Rough figures, taken from calculations and perturbed at random

[approximate HSE06 hybrid DFT] m-hafnium dioxide, defect pair of substitutional N on the O site and substitutional Y on the Hf site (remark: the host may rearrange around N_O–Y_Hf(+1)): binding energy (N_O^•• + Y_Hf′ ⇌ (N_O–Y_Hf)^•, isolated defects minus complex) = 0.44 eV